Estimated by a model fitted to DFT

Compound; Case; Method; Long-range migration barrier [eV]
Hf0.5Zr0.5O2 in hafnia's polar orthorhombic form, with Hf and Zr in alternate (001) planes; Te interstitial in charge state +2; estimated HSE06; 1.5